Surrogate-model predictions

[estimated r2SCAN+rVV10] Nb3B4(001) deposited on CuRhO2(10-14) (remark: this method failed a lab check: work of separation): work of separation = 4.34 J/m²
[estimated r2SCAN+rVV10] TaNi3(010) deposited on Fe(100): work of separation = 4.56 J/m²